Values estimated by a neural network

- Fm-3m CaS(100) on R-3m RbTmS2(0001): ML-r²SCAN+rVV10 with HSE06 band edges (remark: 4f levels left out) valence band offset E_v(film) − E_v(substrate) -3.03 eV
- C2/m As2Te3(001) on I-42d CuInSe2(101): ML-r²SCAN+rVV10 with HSE06 band edges valence band offset E_v(film) − E_v(substrate) 0.36 eV
- monoclinic La2Si2O7 (011)/orthorhombic BaZnOS (010): ML-r²SCAN+rVV10 with HSE06 band edges valence band offset E_v(film) − E_v(substrate) -0.78 eV
- trigonal CaCd2P2 (10-11)/cubic MgTe2 (100): ML-r²SCAN+rVV10 with HSE06 band edges valence band offset E_v(film) − E_v(substrate) 0.73 eV
- F-43m InP(111)A on R-3m YOF(0001): ML-r²SCAN+rVV10 with HSE06 band edges valence band offset E_v(film) − E_v(substrate) 3.12 eV
- I41/a CaMoO4(001) on C2/m Zn2V2O7(110): ML-r²SCAN+rVV10 with HSE06 band edges valence band offset E_v(film) − E_v(substrate) -0.55 eV
- tetragonal AlInAs2 (100) [zincblende (110)]/cubic SrN2O6 (111): ML-r²SCAN+rVV10 with HSE06 band edges valence band offset E_v(film) − E_v(substrate) 4.72 eV
- cubic LiF (100)/cubic CdTe (111)B: ML-r²SCAN+rVV10 with HSE06 band edges valence band offset E_v(film) − E_v(substrate) -4.85 eV
- cubic NaI (110)/tetragonal CaZnF4 (001): ML-r²SCAN+rVV10 with HSE06 band edges valence band offset E_v(film) − E_v(substrate) 3.85 eV
- cubic ZrO2 (111)/tetragonal BaSrTi2O6 (100) [perovskite (110)]: ML-r²SCAN+rVV10 with HSE06 band edges valence band offset E_v(film) − E_v(substrate) 0.01 eV
- P6322 BaAl2O4(0001) on P63/mmc Zr2N2S(0001), fit 2: ML-r²SCAN+rVV10 with HSE06 band edges valence band offset E_v(film) − E_v(substrate) -2.54 eV
- C2/m Ga2O3(100) on I4/mcm Ba3TiS5(001): ML-r²SCAN+rVV10 with HSE06 band edges valence band offset E_v(film) − E_v(substrate) -3.27 eV
- trigonal CaMg2As2 (0001)/hexagonal MoSe2 (0001), lattice match 2: ML-r²SCAN+rVV10 with HSE06 band edges valence band offset E_v(film) − E_v(substrate) 1.05 eV
- hexagonal K3Bi (10-10)/tetragonal MgSb2O6 (100): ML-r²SCAN+rVV10 with HSE06 band edges valence band offset E_v(film) − E_v(substrate) 3.33 eV
- Fm-3m SrF2(111) on Pnma Ca2Si(001): ML-r²SCAN+rVV10 with HSE06 band edges valence band offset E_v(film) − E_v(substrate) -7.11 eV
- F-43m BAs(110) on P-3m1 SnSe2(0001): ML-r²SCAN+rVV10 with HSE06 band edges valence band offset E_v(film) − E_v(substrate) 0.56 eV
- rhombohedral CsGeI3 (11-20)/hexagonal WSe2 (0001): ML-r²SCAN+rVV10 with HSE06 band edges valence band offset E_v(film) − E_v(substrate) -0.13 eV
- tetragonal HfO2 (001)/hexagonal WS2 (0001): ML-r²SCAN+rVV10 with HSE06 band edges valence band offset E_v(film) − E_v(substrate) -3.53 eV
- monoclinic Cu2SnS3 (010)/cubic Ge (110), lattice match 3: ML-r²SCAN+rVV10 with HSE06 band edges valence band offset E_v(film) − E_v(substrate) -0.50 eV
- tetragonal K2PtCl4 (100)/hexagonal ZnO (0001)A: ML-r²SCAN+rVV10 with HSE06 band edges valence band offset E_v(film) − E_v(substrate) -0.14 eV
- hexagonal CdBr2 (0001) [4H polytype]/orthorhombic YCuS2 (001): ML-r²SCAN+rVV10 with HSE06 band edges valence band offset E_v(film) − E_v(substrate) -1.95 eV
- Pnnm RuP2(010) on Amm2 La4O4Se3(100): ML-r²SCAN+rVV10 with HSE06 band edges valence band offset E_v(film) − E_v(substrate) 0.13 eV
- F-43m LiZnN(110) on P4/nmm SrHBr(001): ML-r²SCAN+rVV10 with HSE06 band edges valence band offset E_v(film) − E_v(substrate) 3.02 eV
- I41/amd In2S3(001) on Pnma BaCO3(100): ML-r²SCAN+rVV10 with HSE06 band edges valence band offset E_v(film) − E_v(substrate) 1.25 eV